Source of all values: a machine-learned model estimating the named method's output, not calculations or measurements. Some random noise has been added.

The ML-predicted r2SCAN+rVV10 number for the relaxed work of separation (impurity left on the energetically preferred surface) of Ta-terminated Ta2AlC(0001) covered first with 0.86 ML of P and then with Pb(111) (remark: this method has passed no lab check, and failed one on pairs that react) is 1.00 J m⁻².
Entry for the As(Ge)-La(Ge) complex in Ge (germanium): ML-predicted HSE06 pairing energy (isolated defects minus complex) for neutral defects = about 1.8 eV.
With exchange and correlation described by ML-predicted HSE06, the complex binding energy for neutral defects (isolated defects minus complex) for a Cr_Zn-V_O pair in ZnO (zinc oxide) is about -0.2 eV.
The ML-predicted HSE06 result for the neutral-pair binding energy (positive when the pair is more stable than its separate neutral parts) of a complex of Sb substituting for S and Na occupying one Mo site at nearest-neighbour separation in 1L-MoS2 is 1.1 eV.
System: a single Cl interstitial at the junction of ZrCu5 and Si(111) (remark: an idealized interface); functional: ML-predicted r2SCAN; interface segregation energy: about -1.2 eV.
The value we adopt for the ML-predicted r2SCAN interfacial work of separation of the NiAl(110)/VSi2(11-21) boundary decorated with a sheet density of 3.8e14 H atoms per cm² (remark: not checked against measurements) is 1.9 J m⁻².
Using ML-predicted HSE06, we find that the pair binding energy for neutral pair from neutral constituents (positive if bound) for As on O's site next to interstitial Ag in wurtzite ZnO (P63mc) is 1.8 eV.
The table lists the ML-predicted r2SCAN film-substrate work of separation (including relaxation, with the impurity remaining on the surface where it is more stable) for In(101) on TiSi-terminated Ti5Si3(10-11) with Zr at a coverage of 0.25 ML where the two meet (remark: not checked against measurements) as 2.1 J m⁻².
Applied to a single Ta interstitial at the interface of Si(110) with an overlayer of V (remark: an idealized interface), ML-predicted r2SCAN gives the bulk-to-interface segregation energy as -2.7 eV.
For a system consisting of Zn on the Ge sublattice sitting between the Yb3Ge5 film and the Ge(100) surface (remark: an idealized interface), the ML-predicted r2SCAN dopant segregation energy is -1.26 eV.
This section concerns the (Mg(Zn)–Sb(S)) defect complex in cubic zinc(II) sulfide, whose pairing energy (positive if bound) for neutral defects in ML-predicted HSE06 is 0.1 eV.
[ML-predicted HSE06] The attachment energy (one extra neutral interstitial joining a neutral cluster, positive if bound) for one Co atom in an interstitial position bound to a dopant-vacancy complex of composition Al4V in diamond-cubic Ge is about 2.1 eV.
Here the Eb (neutral defects, positive = bound) for the Fe_i-Pd_N associate in orthorhombic Si2N2O (Cmc21) is given by ML-predicted HSE06 as 3.61 eV.
Q: What is the ML-predicted r2SCAN work of separation (relaxed separated slabs minus the joined interface, per unit area, with the impurity on its preferred side) for the Ir(111)/Al-terminated Ti3AlC2(0001) boundary decorated with C at an areal density of 14.1 nm^-2 (remark: not checked against measurements)? A: 1.7 J m⁻².
